ML-hybrid DFT (HSE06) gives interstitial H in YN (Fm-3m) (remark: further charges may be stable) a transition level below conduction band (+1/0) of 0.00 eV.

ML-r²SCAN+rVV10 with HSE06 band edges gives O(W) in W7MoSe16 (P-6m2) (remark: further charges may be stable) a transition level below conduction band (+1/0) of 1.34 eV.

ML-r²SCAN+rVV10 with HSE06 band edges gives Vac(Cl) in BeCl2 (Ibam) (remark: further charges may be stable) a transition level below conduction band (+1/0) of 3.85 eV.

ML-r²SCAN with HSE06 band edges gives Ge(i) in Zn2GeTe4 (Pnma) (remark: further charges may be stable) a transition level below conduction band (+1/0) of 0.56 eV.

ML-r²SCAN with HSE06 band edges predicts that Mg(Cu) in LaCuSe2 (P2_1/c) (remark: further charges may be stable) has a transition level below conduction band (+1/0) of 0.01 eV.

ML-hybrid DFT (HSE06) gives Mg(Na) in Na4BaP2 (R-3m) (remark: further charges may be stable) a transition level below conduction band (+1/0) of 0.03 eV.

ML-hybrid DFT (HSE06) predicts that N(O) in Ca2MgO3 (P-3m1) (remark: further charges may be stable) has a transition level below conduction band (+1/0) of 4.55 eV.

ML-hybrid DFT (HSE06) predicts that Mg(Cu) in Cu2TiSe3 (C2/m) (remark: further charges may be stable) has a transition level below conduction band (+1/0) of 0.14 eV.

ML-r²SCAN+rVV10 with HSE06 band edges predicts that P(Sn) in SnS (Pnma) (remark: further charges may be stable) has a transition level below conduction band (+1/0) of 0.07 eV.

ML-r²SCAN+rVV10 with HSE06 band edges predicts that F on S's site in Nb2AsS10 (P21212) (remark: further charges may be stable) has a transition level below conduction band (+1/0) of 1.54 eV.

ML-hybrid DFT (HSE06) predicts that F(O) in KS2O3 (Cc) (remark: further charges may be stable) has a transition level below conduction band (+1/0) of 3.09 eV.

ML-r²SCAN+rVV10 with HSE06 band edges gives Br(Se) in YScSe3 (C2/m) (remark: further charges may be stable) a transition level below conduction band (+1/0) of 0.00 eV.

ML-r²SCAN with HSE06 band edges predicts that Ni(Sn) in Mg2SnSiP4 (I-4) (remark: further charges may be stable) has a transition level below conduction band (+1/0) of 1.96 eV.

ML-DD-RSH-CAM predicts that F(S) in Li4Pt2S6 (P-3m1) (remark: further charges may be stable) has a transition level below conduction band (+1/0) of 1.28 eV.

ML-hybrid DFT (HSE06) predicts that S(i) in MnAlFeSnS5 (Fm-3m) (remark: further charges may be stable) has a transition level below conduction band (+1/0) of 1.13 eV.

ML-hybrid DFT (HSE06) gives As(Si) in ZnSiAsP (Cc) (remark: further charges may be stable) a transition level below conduction band (+1/0) of 0.55 eV.